Na2MgCl4 in I4/mmm by ML-r²SCAN+rVV10 => predicted VBM–CBM gap 5.57 eV
Co5Se48Si26Te21 glass by ML-r²SCAN+rVV10 (remark: a learned potential made the glass) => material density 3.84 g cm⁻³
Sr4HfTi7Cd4O24 in P1 by ML-r²SCANh (remark: without LO-TO splitting) => highest-frequency Γ mode without LO–TO splitting 842 cm-1
ScBe5 in P6/mmm by ML-r2SCAN => bulk modulus 111 GPa